Approximate values: calculated results with some random noise added.

Density functional theory with approximate hybrid DFT (HSE06) puts the binding energy (positive if they attract) (between neutral defects) for the cadmium–tin complex (Cd(In)–Sn(In)) in zinc blende indium phosphide at about 1.24 eV.
The table lists the approximate hybrid DFT (HSE06) binding energy (positive if they attract) (between neutral defects) for the carbon–germanium complex (C(Al)–Ge(Al)) in alpha-alumina as 2.39 eV.
[approximate hybrid DFT (HSE06)] The binding energy (positive if they attract) (between neutral defects) for the tin–oxygen complex (Sn(In)–O(i)) in c-indium oxide is about 0.6 eV.
Turning to the antimony–antimony complex (Sb(Ge)–Sb(Ge)) in diamond-cubic germanium (Fd-3m), the approximate hybrid DFT (HSE06) binding energy (positive if they attract) (between neutral defects) amounts to about -0.36 eV.
For C on O's site next to interstitial Li in monoclinic HfO2 (P21/c), we find the approximate hybrid DFT (HSE06) binding energy (positive if they attract) (between neutral defects) to be 3.23 eV.
Within the approximate hybrid DFT (HSE06) approximation, the binding energy (positive if they attract) (between neutral defects) for the fluorine–hydrogen complex (F(O)–H(i)) in α-tin monoxide (P4/nmm) takes the value about 0.83 eV.
If approximate hybrid DFT (HSE06) is used for S on O's site next to a vacancy of O in monoclinic HfO2 (P21/c) (remark: a level of S_O–v_O may be missing), the resulting binding energy (positive if they attract) (between neutral defects) is about -0.03 eV.
Going by approximate hybrid DFT (HSE06), the binding energy (positive if they attract) (between neutral defects) for the chlorine–zinc complex (Cl(O)–Zn(Al)) in alpha-alumina (R-3c) should be about 8.37 eV.
Next is the titanium–oxygen complex (Ti(Si)–O(i)) in 4H-silicon carbide, where approximate hybrid DFT (HSE06) puts the binding energy (positive if they attract) (between neutral defects) at 0.67 eV.
Within approximate hybrid DFT (HSE06), the binding energy (positive if they attract) (between neutral defects) for the magnesium–magnesium complex (Mg(Al)–Mg(Al)) in rhombohedral perovskite lanthanum aluminate (remark: the host may rearrange around Mg_Al–Mg_Al(0)) comes to 0.30 eV.
For the scandium–vacancy complex (Sc(Ti)–V(O)) in tetragonal strontium titanate (remark: sensitive to the host's soft mode; the perfect host can distort, which the reference lacks), the approximate hybrid DFT (HSE06) binding energy (positive if they attract) (between neutral defects) is 3.1 eV.
[approximate hybrid DFT (HSE06)] The binding energy (positive if they attract) (between neutral defects) for the silicon–vacancy complex (Si(Al)–V(O)) in α-alumina (remark: Si_Al–v_O can rearrange into a lower defect) is about 1.25 eV.
The binding energy (positive if they attract) (between neutral defects) that approximate hybrid DFT (HSE06) assigns to Hf on Al's site next to a vacancy of N in wurtzite AlN (P63mc) is about 2.35 eV.
According to approximate hybrid DFT (HSE06), the binding energy (positive if they attract) (between neutral defects) for the antimony–hydrogen complex (Sb(Sn)–H(i)) in rutile tin dioxide (P42/mnm) equals about 0.0 eV.
